Crystal	Symmetry	Method	Worst-axis resistivity scaling figure of merit ρ_0 × λ [×10⁻¹⁶ Ω m²]
Hf2GdB6	P6/mmm, no. 191	ML-r2SCAN	18.0
AuNi4Mn	C2/m, no. 12	ML-r2SCAN	11.8
Mg6RhFe5	Cmmm, no. 65	ML-r2SCAN	24.9
Sc2ReCuN	P4/mmm	ML-r2SCAN	17.7
Ir5CuZn6	Cmmm	ML-r2SCAN	13.2
Hf4ScCa3O12	Pm, no. 6	ML-r2SCAN+U	83
In3IrTi3	P6_3/mmc, no. 194	ML-r2SCAN	39.0
MoNiIr	P21/m	ML-r2SCAN	15.1
Co3Sc2Si	R-3m, no. 166	ML-r2SCAN	19.1
Ir2BaMo4	R-3m, no. 166	ML-r2SCAN	56
Cu2YSbAs	P4/nmm, no. 129	ML-r2SCAN	115
Co4Zn6Sc6Hf3Y	P6_3mc, no. 186	ML-r2SCAN	45.4
MgZn4Ti5	P4/mmm, no. 123	ML-r2SCAN	49.6
MnCu3O6	Cmmm, no. 65	ML-r2SCAN+U	151
Au5Y	P6/mmm, no. 191	ML-r2SCAN	16.0
ScYSb	P4/nmm, no. 129	ML-r2SCAN	53
Ti2CoAl	I4/mmm	ML-r2SCAN	27.3
Sb4Sc3Rh2	R3m, no. 160	ML-r2SCAN	44.6
Sc4SnC2Bi	P-6m2, no. 187	ML-r2SCAN	217
TaGaSi2	I-4m2	ML-r2SCAN	24.7
RhLa2P	R3m, no. 160	ML-r2SCAN+rVV10	186
Ni5YP2	Immm, no. 71	ML-r2SCAN	17.5
AlAuPt2Sr	I-4m2, no. 119	ML-r2SCAN	17.7
GaZnCo	Pmmm, no. 47	ML-r2SCAN	72